# Learned estimates of DFT results (not calculations)

At the ML-r²SCAN+rVV10 with HSE06 band edges level, monolayer PtTe2 on Y(0001) (remark: this method failed a lab check) shows an n-type SBH of 0.98 eV.
At the ML-r²SCAN+rVV10 with HSE06 band edges level, monolayer HfS2 on WSi2(110) (remark: this method failed a lab check) shows an n-type SBH of 0.30 eV.
At the ML-r²SCAN+rVV10 with HSE06 band edges level, the rhenium(10-10)/1L-ZrSe2 junction (remark: this method failed a lab check) shows an n-type SBH of 0.43 eV.
According to ML-r²SCAN+rVV10 with HSE06 band edges, the zirconium silicon telluride/1L-ZrS3 junction (remark: this method failed a lab check) has an n-type SBH of 0.29 eV.
According to ML-r²SCAN+rVV10 with HSE06 band edges, the Ti2CCl2/1L-SnSe2 junction (remark: this method failed a lab check) has an n-type SBH of 0.20 eV.
At the ML-r²SCAN+rVV10 with HSE06 band edges level, the nickel disilicide (111)/1L-arsenene junction (remark: this method failed a lab check) shows an n-type SBH of 0.75 eV.
According to ML-r²SCAN+rVV10 with HSE06 band edges, the zirconium ditelluride/1L-BiOI junction (remark: this method failed a lab check) has an n-type SBH of 0.18 eV.
At the ML-r²SCAN+rVV10 with HSE06 band edges level, monolayer SnS on Fe(110) (remark: this method failed a lab check) shows an n-type SBH of 0.95 eV.
At the ML-r²SCAN+rVV10 with HSE06 band edges level, the titanium(0001)/1L-HfS2 junction (remark: this method failed a lab check) shows an n-type SBH of 0.56 eV.
According to ML-r²SCAN+rVV10 with HSE06 band edges, monolayer ZrSe2 on TiSe2 (remark: this method failed a lab check) has an n-type SBH of 0.54 eV.
At the ML-r²SCAN+rVV10 with HSE06 band edges level, the lead(110)/1L-antimonene junction (remark: this method failed a lab check) shows an n-type SBH of 0.64 eV.
According to ML-r²SCAN+rVV10 with HSE06 band edges, the tantalum nitride (110)/1L-Sb2Te3 junction (remark: this method failed a lab check) has an n-type SBH of -0.16 eV.
At the ML-r²SCAN+rVV10 with HSE06 band edges level, the zirconium(10-10)/1L-Sb2Te3 junction (remark: this method failed a lab check) shows an n-type SBH of -0.01 eV.
According to ML-r²SCAN+rVV10 with HSE06 band edges, the iridium ditelluride/1L-Bi2Se3 junction (remark: this method failed a lab check) has an n-type SBH of -0.40 eV.
According to ML-r²SCAN+rVV10 with HSE06 band edges, monolayer PtSe2 on Td-WTe2 (remark: this method failed a lab check) has an n-type SBH of 0.74 eV.
According to ML-r²SCAN+rVV10 with HSE06 band edges, the tantalum diselenide/1L-SnS2 junction (remark: this method failed a lab check) has an n-type SBH of 0.65 eV.